Surrogate-model predictions

- monoclinic HfO2, Ta at a site normally held by Hf and one Cu atom in an interstitial position on neighbouring sites: ML-estimated HSE06 equilibrium binding energy at mid-gap -0.05 eV